Estimates, from a fitted model

compound | ML-estimated band gap [eV]
BaErSi4N7 (P63mc) 4.92
Li0.73GaAg0.27Se2 2.51
Ca0.6Sr0.4GeSeO6 4.61
Cs2AgBiI0.92Cl5.08 2.57
CrIr2S6 (P3m1, #156) 0.98
C24H12F4N4O2S8 1.81
Cs2Zn0.95Cd0.05Sn3Se8 (P212121, #19) 2.04
AlN5O14 4.50
YCuOTe 2.16
Rb2SnI4Br2 1.52
B1.6N0.4O3 4.44
NaLa(Ti2O5)2 3.29
tin tetrachloride 4.64
RbNa12Co2BS10 2.07
RbFeRuS4 0.69
FeTlTe2 0.24